Estimates, from a fitted model

Table. ML-estimated formation enthalpy [eV/atom].
Fe$_{2}$Rh$_{11}$ intermetallic: -0.03
triclinic FeCaGe$_{3}$O$_{8}$ [P$\bar{1}$, #2]: -2.16
LuFO: -4.18
NiBi$_{2}$S$_{4}$: -0.38
Hf5Si3: -0.85
trigonal PtAl$_{2}$Cl$_{8}$ [P$\bar{3}$m1, #164]: -1.45
Cu$_{2}$TiPb intermetallic: -0.09
PbC: 0.92